Within ML-r²SCAN, Pd3AgGe (P4/nmm) is found to have a predicted energy band gap of 0.0 eV.